Neural-network predictions for materials that may not exist (not calculations)

Within ML-r²SCAN with HSE06 band edges, S on the Pt site (S_Pt) in platinum hafnium sulfide (PtHfS4) [P-3m1, no. 164] (remark: further charges may be stable) is found to have a (0/-) charge transition level above the VBM of 1.3 eV.